Estimates from a network trained on simulations (not first-principles results).

ML-DFT (r2SCAN) run on Cr₃In₂W₃ [P2/m] finished: compression modulus = 137 GPa
ML-DFT (r2SCAN) run on ordered SrAlAgSb₀.₅As₁.₅ [R3̄] finished: compression modulus = 55 GPa
ML-r²SCAN+rVV10 run on ZnHfTe₂ [P6₃/mmc] finished: compression modulus = 57 GPa
ML-DFT (r2SCAN) run on Li₂Zr₃₂O [P4mm] finished: compression modulus = 89 GPa
ML-DFT (r2SCAN) run on Al2Rh4GaIn [P4/mmm] finished: compression modulus = 201 GPa
ML-r²SCAN+rVV10 run on FeSnSe₃ [P2₁/m] finished: compression modulus = 35 GPa
ML-DFT (r2SCAN) run on Sr₂CaCdF₈ [P1] finished: compression modulus = 82 GPa
ML-DFT (r2SCAN) run on Sr₃Zn₃Ga [C2/m] finished: compression modulus = 32 GPa
ML-DFT (r2SCAN) run on Ba₂Ca₇ [Pmn2₁] finished: compression modulus = 14 GPa
ML-DFT (r2SCAN) run on LiZnTaO₄ [Imma] finished: compression modulus = 126 GPa
ML-r²SCAN+rVV10 run on LiCdTe₂ [P1̄] finished: compression modulus = 24 GPa
ML-r²SCAN+rVV10 run on C14H9F3N4O [P-1] finished: compression modulus = 14 GPa